# Surrogate-model predictions for real and hypothetical materials

We ran ML-r2SCAN+rVV10 on K3Tm2Bi7As [P4/nmm] and found that its free-carrier plasma energy without interband screening is 4.76 eV.